About these data: all values are estimated by a machine-learned model of the named method and are neither calculated nor measured. Some random noise has been added.

As for a Cr interstitial defect neighboring Sc at the B position in zinc-blende BN, the binding energy (positive if they attract) (between neutral defects) with ML-estimated HSE comes out at 1.0 eV.
[ML-estimated HSE] The association energy (positive if bound) for neutral defects for selenium incorporated on the oxygen sublattice next to antimony incorporated on the oxygen sublattice in tetragonal SrTiO3 (I4/mcm) is 1.5 eV.
For the dopant segregation energy for an interface between MgIn and Si(001) containing the hafnium interstitial (remark: an idealized interface), the ML-estimated r²SCAN value is -1.8 eV.
For the F_{P}-Se_{P} complex in zinc-blende gallium phosphide (F-43m, no. 216), ML-estimated HSE gives the binding energy (positive if they attract) (between neutral defects) as 0.0 eV.
In the ML-estimated r²SCAN description of the Bi(0001)-on-PtSi(111) interface carrying a sheet density of 2.3e14 silicon atoms per cm² (remark: not checked against measurements), the relaxed film-substrate work of separation is 0.45 J/m^2.
Turning to Mo on Ge's site next to interstitial N in diamond-cubic Ge (Fd-3m), the ML-estimated HSE complex binding energy for neutral defects (energy cost of separating the pair) amounts to about 2.5 eV.
